Surrogate-model predictions

CsCl-type PrHg(110) deposited on CrB-type TaB(111) by estimated r2SCAN+rVV10 => work of interfacial separation 2.6 J/m²
MAX-phase Ti₂GaN(0001) deposited on trigonal La₂O₃(0001) by estimated r2SCAN+rVV10 (remark: this method failed a lab check: work of separation) => work of interfacial separation 2.2 J/m²
I-4 Ni3P(101) on C2/m Pt3Si(110) by estimated r2SCAN+rVV10 => work of interfacial separation 3.2 J/m²
cubic Ge(100) deposited on tetragonal SnF₄(001) by estimated r2SCAN+rVV10 => work of interfacial separation 1.3 J/m²
Fm-3m TiN(100) on Im-3m Na(110) by estimated r2SCAN+rVV10 => work of interfacial separation 0.5 J/m²
tetragonal TiAl₃(001) deposited on orthorhombic Bi₂S₃(100) by estimated r2SCAN+rVV10 (remark: this method failed a lab check: work of separation) => work of interfacial separation 1.8 J/m²
fcc Rh(111) deposited on orthorhombic CuTe(001) by estimated r2SCAN+rVV10 => work of interfacial separation 1.8 J/m²
TiO₂(100) [P4₂/mnm] deposited on tetragonal ThOSe(001) by estimated r2SCAN+rVV10 => work of interfacial separation 0.3 J/m²
α-Pt₂Si(100) deposited on monoclinic NdS₂(100) by estimated r2SCAN+rVV10 (remark: this method failed a lab check: work of separation) => work of interfacial separation 1.3 J/m²
hexagonal NiSb(0001) deposited on tetragonal Ti₅Se₄(110) by estimated r2SCAN+rVV10 => work of interfacial separation 1.9 J/m²
Fm-3m ZrO2(110) on Pn-3m Cu2O(110) by estimated r2SCAN+rVV10 => work of interfacial separation 1.5 J/m²
fcc Cu(111) deposited on triclinic Te₃SeO₈(001) by estimated r2SCAN+rVV10 (remark: this method failed a lab check: work of separation) => work of interfacial separation 0.4 J/m²
Ce(001) on Pd-ended PdCoO2(0001) (delafossite structure) by estimated r2SCAN+rVV10 (remark: this method has passed no lab check, and failed one on pairs that react) => work of separation (WoS) 4.9 J/m²
Sr(001) on BN(110) (zinc blende structure) by estimated r2SCAN+rVV10 (remark: this method failed its lab check) => work of separation (WoS) 1.2 J/m²
R-3m LiPb(10-11) on I-4 Zr3Te(100) by estimated r2SCAN+rVV10 => work of interfacial separation 1.8 J/m²
hexagonal LaCu₂(0001) deposited on hexagonal SrPd₅(10-10) by estimated r2SCAN+rVV10 => work of interfacial separation 3.7 J/m²
fcc Pt(100) deposited on tetragonal AuI(001) by estimated r2SCAN+rVV10 (remark: this method failed a lab check: work of separation) => work of interfacial separation 0.9 J/m²
cubic TaN(100) deposited on rock-salt NdS(100) by estimated r2SCAN+rVV10 => work of interfacial separation 1.2 J/m²
rock-salt ErAs(100) deposited on cubic HfPdSn(100) by estimated r2SCAN+rVV10 (remark: this method failed a lab check: work of separation) => work of interfacial separation 1.6 J/m²
Im-3m Nb(110) on I41/amd Mo2N(100) by estimated r2SCAN+rVV10 => work of interfacial separation 4.4 J/m²
P-6m2 MoP(10-10) on P63/mmc Ta4AlC3(0001) by estimated r2SCAN+rVV10 => work of interfacial separation 4.3 J/m²
orthorhombic Ru₅Si₃(100) deposited on orthorhombic YCuS₂(100) by estimated r2SCAN+rVV10 (remark: this method failed a lab check: work of separation) => work of interfacial separation 1.8 J/m²
cubic SrMnO₃(100) deposited on triclinic HfZrO₄(001) [baddeleyite (001)] by estimated r2SCAN+rVV10 => work of interfacial separation 2.4 J/m²
hexagonal perovskite Ba₅Nb₄O₁₅(0001) deposited on rhombohedral YOF(0001) by estimated r2SCAN+rVV10 => work of interfacial separation 0.4 J/m²